Please note that all values here are machine-learned estimates of the indicated method's results, not actual calculations or measurements. Some random noise has been added.

When a single In2PV defect in diamond cubic Si (Fd-3m) (remark: all defects neutral) is treated with ML-predicted HSE06, the total binding energy is 5.2 eV.
The ML-predicted r2SCAN result for the solute segregation energy (energy with the dopant at its preferred interface site less that with it in the semiconductor) of one Pt atom in an interstitial position at the buried interface of PdTe-covered Si(111) (remark: an idealized interface) is -1.50 eV.
ML-predicted HSE06 puts the neutral-interstitial binding energy for interstitial H held at the vacancy-centred BiV cluster in diamond cubic silicon (Fd-3m, No. 227) at 2.3 eV.
ML-predicted r2SCAN | the Pt(001)/SrMoO4(112) (scheelite structure) interface after the addition of 8.4e14 Cl atoms per square centimetre (remark: not checked against measurements) | relaxed work of separation (cost per unit area of detaching the film, with the impurity on the more favourable face) | 0.2 J m⁻²
